Estimates for ideal, clean interfaces

Compound & Theory & Remark & Work of separation W_sep [J/m²] \\
\hline
monoclinic LaNbO4(110) with a CsCl-type SmRh(110) overlayer & ML-r2SCAN+rVV10 & this method failed a lab check: work of separation & 1.53 \\
interface between Al(001) and Mo2B(101) & ML-r2SCAN+rVV10 & this method has passed no lab check, and failed one on pairs that react & 4.1 \\